Machine-learning estimates, not calculations

Ar(111) [Fm-3m] covered by Si(111) [Fd-3m] by ML-predicted r2SCAN+rVV10 → W_sep 0.2 J/m2
Immm V3B4(001) on P4/mmm MnPt(101) by ML-predicted r2SCAN+rVV10 → W_sep 4.2 J/m2
Si(100) [Fd-3m] covered by LaZn5(0001) [P6/mmm] by ML-predicted r2SCAN+rVV10 (remark: this method failed a lab check: work of separation) → W_sep 2.3 J/m2
ZnGeP2(110) [I-42d] covered by NaI(110) [Fm-3m] by ML-predicted r2SCAN+rVV10 → W_sep 0.3 J/m2
Cmcm CaPtO3(010) on P42/mnm SnO2(100) by ML-predicted r2SCAN+rVV10 → W_sep 1.6 J/m2
MgRh2O4(110) [Fd-3m] covered by Nb2Se3(10-1) [P2_1/m] by ML-predicted r2SCAN+rVV10 (remark: this method failed a lab check: work of separation) → W_sep 1.4 J/m2
Er(0001) [P6_3/mmc] covered by W(100) [Im-3m] by ML-predicted r2SCAN+rVV10 → W_sep 4 J/m2
SrS2(001) [I4/mcm] covered by AuBr(001) [P4_2/ncm] by ML-predicted r2SCAN+rVV10 → W_sep 0.2 J/m2
Hf(0001) on N-ended Ti3AlN(111) (antiperovskite structure) by ML-predicted r2SCAN+rVV10 (remark: this method has passed no lab check, and failed one on pairs that react) → W_sep 4.2 J/m2
P63/mmc Zr(10-10) on Pn-3m Ag2O(100) by ML-predicted r2SCAN+rVV10 (remark: this method failed a lab check: work of separation) → W_sep 5.7 J/m2
AlPO4(0001) [P3_121] covered by Ti(0001) [P6_3/mmc] by ML-predicted r2SCAN+rVV10 (remark: this method failed a lab check: work of separation) → W_sep 2.4 J/m2
LuPd(100) [Pm-3m] covered by WC(10-10) [P-6m2] by ML-predicted r2SCAN+rVV10 → W_sep 4.5 J/m2
Re(0001)/PdSi(111) interface by ML-predicted r2SCAN+rVV10 (remark: this method has passed no lab check, and failed one on pairs that react) → W_sep 3.9 J/m2
Li3Sb(111) [Fm-3m] covered by Tc(0001) [P6_3/mmc] by ML-predicted r2SCAN+rVV10 (remark: this method failed a lab check: work of separation) → W_sep 1.6 J/m2
Cmcm YSi(010) on Fd-3m LaNi2(111) by ML-predicted r2SCAN+rVV10 → W_sep 2 J/m2
K(110)/Al-terminated V2AlC(0001) interface by ML-predicted r2SCAN+rVV10 (remark: this method has passed no lab check, and failed one on pairs that react) → W_sep 0.8 J/m2
Ho(0001) [P6_3/mmc] covered by CaAg(010) [Cmcm] by ML-predicted r2SCAN+rVV10 → W_sep 1.5 J/m2
MgGeO3(11-1) [C2/c] covered by Sr3GaN3(0001) [P6_3/m] by ML-predicted r2SCAN+rVV10 → W_sep 1.7 J/m2
Bi3Se4(0001) [R-3m] covered by CuAl2(110) [I4/mcm] by ML-predicted r2SCAN+rVV10 → W_sep 1.3 J/m2
CrN(100) [Fm-3m] covered by AuSn4(010) [Ccce] by ML-predicted r2SCAN+rVV10 (remark: this method failed a lab check: work of separation) → W_sep 0.9 J/m2
NaBr(110) [Fm-3m] covered by TaN(10-10) [P-6m2] by ML-predicted r2SCAN+rVV10 (remark: this method failed a lab check: work of separation) → W_sep 0.3 J/m2
I4/mmm VNi3(101) on P6/mmm YB2(10-11) by ML-predicted r2SCAN+rVV10 → W_sep 4.3 J/m2
R-3m Bi2Se3(0001) on Cmc21 Cs2Se3(110) by ML-predicted r2SCAN+rVV10 → W_sep 0.3 J/m2
P63/mmc Be(0001) on I4/mcm V5Si3(101) by ML-predicted r2SCAN+rVV10 → W_sep 3.3 J/m2